Estimates, from a fitted model

For each compound: ML-estimated volume per atom [Å³]; ML-estimated formation energy [eV/atom]
UP3O2F17 14.86 -2.92
Cu2Th2Sn 23.0 -0.45
K3FeU4O15 15.42 -2.94
CsUSO6F 17.65 -2.59
InPo 32.5 -0.27
USn2Ni (space group P4/nmm) 21.2 -0.39
Ti15Np3O14 12.06 -2.50
UBaSe2O8 15.93 -2.21
Th7H6BrN5Zn 15.84 -1.36
Cs2U3S2O14 18.33 -2.63
H3N8NaO2Th5Zn 13.26 -1.61
Sr2LaPaO6 16.32 -3.61
ThZn2Ni2N 14.44 -0.67
Rb2UZn3Se6 28.0 -1.25
Cs3P5U7O35 16.89 -2.98
CuUO4 12.98 -2.48
UTe3Ba2S11 26.8 -0.92
NpAl4 (space group Imma, #74) 18.84 -0.31
CsUB5O11H 13.35 -2.68
KU2S6 23.7 -1.53
NaU3Ti2AlN10 12.77 -1.37
CoU3N3O2 13.14 -2.15
NaUBiO5 15.24 -2.49
U3InN 21.2 -0.52
K2ThP2O8 14.36 -3.06
Sr3Cu4SbU6O 24.0 -0.47
Am2Te3 31.5 -1.51
U0.02Ru0.98 13.83 -0.02
Y3NpSb7 26.7 -0.88
K3.96Cu0.04CaU3O12 15.74 -3.06
Pu5AlH6C2F4 13.02 -1.67
UMg3 23.8 0.04